Crystal; Space group; System; Method; Remark; Ionization energy [eV]
IrSbSe; P213; (110) surface, from the bulk band edges; ML-HSE; -; 5.57
trigonal LiTlZnSe2; P3m1; (11-20) slab, from the bulk band edges; ML-HSE; -; 5.03
cubic Tm12SnO20; I23; (100) slab, from the bulk band edges; ML-r²SCAN; 4f levels left out; 5.31
triclinic CaV4O10; P-1; (103) slab, from the bulk band edges; ML-HSE; -; 7.43
Bi2SrO6; P42/mnm; (100) surface, from the bulk band edges; ML-r²SCAN; -; 7.51
orthorhombic MgSiAs2; Pna21; (110) slab, from the bulk band edges; ML-HSE; -; 5.38
monoclinic P12H8Zn2N4Ni; P21/c; (001) slab, from the bulk band edges; ML-HSE; -; 5.24
CuHg2AlSe4; I-4; (100) surface, from the bulk band edges; ML-r2SCAN+rVV10; -; 5.26
orthorhombic V7Si4Sn4Te2Se24; P212121; (001) slab, from the bulk band edges; ML-HSE; -; 5.63
triclinic As8P8Se21O3; P-1; (-112) slab, from the bulk band edges; ML-r2SCAN+rVV10; -; 5.75
hexagonal Cs3BaSr2GaP4; P63mc; (10-10) slab, from the bulk band edges; ML-HSE; -; 2.15
Mg2CdSb2; P42/nmc; (104) surface, from the bulk band edges; ML-HSE; -; 4.60
CaSi(AsO4)2; C2/m; (112) surface, from the bulk band edges; ML-HSE; -; 9.29
monoclinic Sr2O3(OH)2; C2/m; (20-1) slab, from the bulk band edges; ML-HSE; -; 5.71
monoclinic Ba2MgO3; C2/c; (31-1) slab, from the bulk band edges; ML-r²SCAN; -; 3.82
orthorhombic SrLa2O4; Pnma; (100) slab, from the bulk band edges; ML-HSE; -; 4.65
monoclinic Sr2Mn(VO4)(V2O7); P21/c; (001) slab, from the bulk band edges; ML-r2SCAN+U; -; 6.54
K2NaAlP2; Ibam; (101) surface, from the bulk band edges; ML-HSE; -; 3.71
monoclinic C8H10Cl2MnP4O2; C2/c; (100) slab, from the bulk band edges; ML-r2SCAN+rVV10; -; 4.65
Rb2TeI6; P4/mnc; (101) surface, from the bulk band edges; ML-r2SCAN+rVV10; -; 6.00
NaLi7Mg16In8Te32; P1; (012) surface, from the bulk band edges; ML-r2SCAN+rVV10; -; 5.86
orthorhombic Mg4TeS3; Pmn21; (100) slab, from the bulk band edges; ML-r2SCAN+rVV10; -; 6.39
orthorhombic Ge5Te4Se; Imm2; (100) slab, from the bulk band edges; ML-HSE; -; 4.41
rhombohedral FrPrTe2; R-3m; (10-110) slab, from the bulk band edges; ML-HSE; 4f levels left out; 4.58
CaMg2As2; P-3m1; (10-12) surface, from the bulk band edges; ML-r²SCAN; -; 4.11
triclinic C4H10N4Na2O7; P-1; (110) slab, from the bulk band edges; ML-HSE; -; 6.65
triclinic Ca2MgGa2Si3O12; P-1; (100) slab, from the bulk band edges; ML-r²SCAN; -; 7.87
monoclinic Sn3(C2Se7)2; P21/c; (11-1) slab, from the bulk band edges; ML-HSE; -; 5.98
triclinic C6H9N3O5; P-1; (001) slab, from the bulk band edges; ML-r²SCAN; -; 6.30
monoclinic Mg2Cd2SSe3; C2; (001) slab, from the bulk band edges; ML-r2SCAN+rVV10; -; 6.45
SrAlF6; C2/m; (100) surface, from the bulk band edges; ML-r2SCAN+U; -; 9.15
K2In2B2P4O16(OH)2; P-1; (031) surface, from the bulk band edges; ML-HSE; -; 8.65